None of the values below was calculated or measured; each is a machine-learned estimate of what the named method would yield. Some random noise has been added.

Here the interfacial segregation energy (energy at the preferred interface site, taking the semiconductor interior as zero) for substitutional S on the Ge site at the buried interface of Pt3Si-covered Ge(111) (remark: an idealized interface) is given by surrogate DFT-r2SCAN as about -2.6 eV.
Our surrogate DFT-HSE06 estimate of the binding energy (energy released when two neutral defects form a neutral pair) for Ti substituting for Mo and Al occupying one Mo site in adjacent positions in the monolayer MoS2 lattice is 0.8 eV.
The surrogate DFT-r2SCAN number for the relaxed separation work of Pt(111) on tetragonal zirconia-structured ZrO2(001) with 7.7e14 atoms/cm² of Si between them (remark: not checked against measurements) is 0.9 J m⁻².
Note on a monovacancy with one Sb and two S substituted in its first shell in germanium (remark: all defects neutral): total binding energy with surrogate DFT-HSE06 is 5.88 eV.
Evaluating the bulk-to-interface transfer energy (dopant energy at the best interface site minus that in the semiconductor) for C on the Ge sublattice at the boundary between Ge(111) and a film of Yb (fcc) (remark: an idealized interface) with surrogate DFT-r2SCAN gives about -1.06 eV.
If you need the relaxed work of separation (impurity left on the energetically preferred surface) for Sb(0001)/RuB2(110) with 8.3 atoms/nm² of Cl between film and substrate (remark: this method has passed no lab check, and failed one on pairs that react), surrogate r²SCAN+rVV10 gives 0.5 J m⁻².
For a system consisting of a vacancy whose nearest neighbours include three N in diamond-cubic Ge (Fd-3m) after capturing interstitial vanadium (remark: all defects neutral), the surrogate DFT-HSE06 stepwise interstitial binding energy is 3.7 eV.
Using surrogate DFT-HSE06, we find that the binding energy (positive if they attract) (between neutral defects) for the manganese–fluorine complex (Mn_Sn–F_i) in rutile tin dioxide (#136) is 1.8 eV.
Estimated binding energy (positive if they attract) (between neutral defects) for the Ba–Co complex (Ba_Ge–Co_i) in diamond-cubic Ge (surrogate DFT-HSE06): 2.16 eV.
Q: What is the surrogate r²SCAN+rVV10 work of adhesion (energy per area to part the interface into relaxed surfaces, leaving the impurity where the energy is lower) for the interface between TiN(001) and quartz-structured SiO2(0001) containing a sheet density of 6.8e14 Cl atoms per cm² (remark: this method failed a lab check: a work of adhesion's change between two substrates)? A: 0.2 J m⁻².
Density functional theory with surrogate DFT-r2SCAN puts the segregation energy (energy change on moving the dopant from inside the semiconductor to its most stable interface site) for the F_i defect at the junction of Pt2Ge (Fe2P type) and Si(001) (remark: an idealized interface) at -1.64 eV.
In surrogate DFT-HSE06, the binding energy (positive if they attract) (between neutral defects) associated with the Cr_Ge-As_O complex in quartz-type germanium oxide is 1.0 eV.
Checked the surrogate DFT-HSE06 pairing energy (neutral pair from neutral constituents, positive if bound) for F incorporated on the O sublattice adjacent to a Ru interstitial defect in α-tin(II) oxide (P4/nmm) and got about 0.5 eV.
What does surrogate DFT-HSE06 give for the incremental binding energy (separate cluster and interstitial minus the combined complex, all neutral) of the GaV complex in diamond-cubic Ge (Fd$\bar{3}$m, no. 227) after capturing the O interstitial? about 2.2 eV.
The relaxed adhesion energy (work per area to split the interface, minimized over which surface keeps the impurity) for the Ta(110)/Nb2O5(111) stack with a sheet density of 6.9e14 N atoms per cm² between the layers (remark: this method failed a lab check: a work of adhesion's change between two substrates), according to surrogate r²SCAN+rVV10, is 1.8 J m⁻².
System: Co at an interstitial site at the buried interface of CoSi-covered Ge(111) (remark: an idealized interface); functional: surrogate DFT-r2SCAN; best-site segregation energy: -2.52 eV.
Within the surrogate r²SCAN+rVV10 approximation, the relaxed work of separation for the Au(111)/O-terminated PdCoO2(0001) junction incorporating 1.0e15 atoms/cm² of C (remark: this method has passed no lab check, and failed one on pairs that react) takes the value about 1.4 J m⁻².
